# Output of a DFT surrogate (not first-principles results)

[ML-r2SCAN meta-GGA] La4Y3S (space group R-3m, no. 166), (01-15)-oriented surface: electron work function = 2.97 eV
[ML-r2SCAN+rVV10] P63/mmc Ti2AlN(0001) with a P213 CoSi(100) overlayer (remark: this method failed a lab check): work of separation = 4.80 J m-2
[ML-r2SCAN meta-GGA] Ca2BiH (space group P4/nmm, no. 129) (remark: without LO-TO splitting): highest phonon wavenumber at q = 0 (without LO–TO splitting) = 969 1/cm
[ML-r2SCAN meta-GGA] Li3CeY2Se6 (space group C2/m): electron band mass = 0.66 m_0